Within ML-r2SCAN meta-GGA, monoclinic Cd4Zr4O11 (space group Pm) (at 300 kelvin) is found to have a heat-capacity-weighted anharmonic linewidth (% of frequency) of 5.50.
Within ML-r2SCAN+U, Ca4Mg2MoWO12 (space group P31) (at 300 K) is found to have a frequency ω at which the normalized cumulative κ_L reaches 50% of 61.8 cm⁻¹.